Estimates only: a machine-learned model predicted what each named method would give, and no value below is a calculation or measurement. Some random noise has been added.

The ML-estimated r2SCAN meta-GGA result for the energy of segregation (dopant at the optimal interface site minus dopant in the semiconductor) of the Si_Ge substitutional defect at the plane of contact between a-Lu2O3 and Ge(001) (remark: an idealized interface; a learned potential made the glass) is -1.8 eV.
With exchange and correlation described by ML-estimated r2SCAN meta-GGA, the dopant segregation energy (best interface site relative to the semiconductor interior, negative if the interface is preferred) for an extra vanadium atom between lattice sites sitting between the ZrAs (relaxed from COD 9008970) film and the Si(111) surface (remark: an idealized interface) is about -0.6 eV.
Turning to Pd_i–C_O in α-quartz GeO2 (P3_121), the ML-estimated HSE06 hybrid DFT E_bind for neutral pair from neutral constituents (> 0 is attractive) amounts to 4.4 eV.
If you need the segregation energy for the Se-on-Si substitution sitting between the Pt (fcc) film and the Si(111) surface (remark: an idealized interface), ML-estimated r2SCAN meta-GGA gives -1.8 eV.
The ML-estimated r2SCAN meta-GGA number for the relaxed separation work of In(101) bonded to Nb-terminated Nb2AlC(0001) with 12.0 atoms of H per square nanometre in between (remark: not checked against measurements) is 0.34 J m-2.
Based on ML-estimated HSE06 hybrid DFT, the pair binding energy (neutral pair from neutral constituents, energy cost of separating the pair) for a pair made of Zr at an interstitial site and substitutional Na in Si (silicon) is estimated at about 3.25 eV.
Modelling the complex formed by interstitial hafnium and interstitial lithium in diamond-cubic germanium (Fd-3m, no. 227) with ML-estimated HSE06 hybrid DFT, one finds that the binding energy (positive if they attract) (between neutral defects) is 1.1 eV.
Within ML-estimated HSE06 hybrid DFT, the binding energy of the added interstitial for the N interstitial held at the vacancy-centred BiV cluster in silicon-I (remark: all defects neutral) comes to 3.28 eV.
Based on ML-estimated HSE06 hybrid DFT, the binding energy (positive if they attract) (between neutral defects) for Ru on Sr's site next to interstitial Ru in tetragonal SrTiO3 (I4/mcm) is estimated at 2.6 eV.
The ML-estimated r2SCAN meta-GGA work of separation (relaxed, with the impurity staying on whichever surface gives the lower energy) for an overlayer of Ta(110) on BeO(11-20) with 1.6 atoms of Mg per square nanometre at the buried interface (remark: not checked against measurements) is about 0.7 J m-2.
